Compound & Theory & E$_{c}$ − E$_{F}$ at the interface [eV] \\
\hline
RuAl(110) on a BaWO$_{4}$(001) substrate & ML-r2SCAN+rVV10 with HSE06 band edges & 1.97 \\
Ce(001) on a Zr-ended CaZrO$_{3}$(010) substrate & ML-r2SCAN+rVV10 with HSE06 band edges & 1.04 \\
CuAu(101) on a WO$_{3}$(−101) substrate & ML-r2SCAN+rVV10 with HSE06 band edges & 0.06 \\
Pb(111) on a Bi$_{2}$O$_{3}$(−101) substrate & ML-r2SCAN+rVV10 with HSE06 band edges & 1.37 \\
Ir(111) on a HfGeO$_{4}$(001) substrate & ML-r2SCAN+rVV10 with HSE06 band edges & 2.40 \\
Al$_{3}$Sc(111) on an anatase-structured TiO$_{2}$(101) substrate & ML-r2SCAN+rVV10 with HSE06 band edges & 0.04 \\
CuPd(110) on a La-ended La$_{2}$SiO$_{5}$(010) substrate & ML-r2SCAN+rVV10 with HSE06 band edges & 2.89 \\
Tl(0001) on a La$_{2}$O$_{3}$(0001) substrate & ML-r2SCAN+rVV10 with HSE06 band edges & 1.98 \\
Ni(001) on a Bi$_{2}$O$_{3}$(010) substrate & ML-r2SCAN+rVV10 with HSE06 band edges & 1.26 \\
Cr(110) on KMgF3(110) (cubic perovskite structure) & ML-r2SCAN+rVV10 with HSE06 band edges & 3.04 \\
Pb(111) on a ZrO2-ended BaZrO$_{3}$(001) substrate & ML-r2SCAN+rVV10 with HSE06 band edges & 1.69 \\
Mg(0001) on LaOCl(001) (matlockite structure) & ML-r2SCAN+rVV10 with HSE06 band edges & 1.26 \\
Fe(110) on a LaScO$_{3}$(001) substrate & ML-r2SCAN+rVV10 with HSE06 band edges & 1.89 \\
Cu(001) on a Li$_{2}$O(110) substrate & ML-r2SCAN+rVV10 with HSE06 band edges & 3.50 \\
Ru(0001) on a CaMoO$_{4}$(001) substrate & ML-r2SCAN+rVV10 with HSE06 band edges & 0.82 \\
Ir(001) on an Y$_{2}$Si$_{2}$O$_{7}$(110) substrate & ML-r2SCAN+rVV10 with HSE06 band edges & 2.89 \\